Predictions of a model fitted to DFT for real and hypothetical materials.

We ran ML-r2SCAN+rVV10 on the (211) surface of GeS2 (Fd-3m) and found that its ionization potential is 6.08 eV.
We ran ML-r2SCAN+rVV10 on the double perovskite TbNaCs2Cl6(111) surface (remark: 4f levels left out) and found that its ionization potential is 6.14 eV.
We ran ML-r2SCAN on the (101) surface of NaMgAs (Pnma) and found that its ionization potential is 3.27 eV.
When the K2RbCsSb2O5(010) surface (No. 8) is calculated with ML-r2SCAN, the ionization potential is 3.70 eV.
When the (001) surface of YZnPO (P4/nmm) is calculated with ML-r2SCAN, the ionization potential is 4.85 eV.
We ran ML-r2SCAN on the (10-1) surface of Li3LaSi2O7 (P21) and found that its ionization potential is 5.89 eV.
When the InBi3O6(110) surface (No. 36) is calculated with ML-r2SCAN+rVV10, the ionization potential is 5.63 eV.
We ran ML-r2SCAN+rVV10 on the MoZnN2(0001) surface (No. 194) and found that its ionization potential is 4.35 eV.
We ran ML-r2SCAN+rVV10 on the AcLaNa2Te4(100) surface (No. 10) and found that its ionization potential is 5.08 eV.
When the (210) surface of SrRa3Lu8O16 (Pmc21) is calculated with ML-r2SCAN, the ionization potential is 4.41 eV.
When the CuSO4(010) surface (No. 2) is calculated with ML-r2SCAN+U+rVV10, the ionization potential is 8.21 eV.
When the ordered Cs0.25Rb0.75CuSnTeSe(001) surface (No. 62) is calculated with ML-r2SCAN, the ionization potential is 3.62 eV.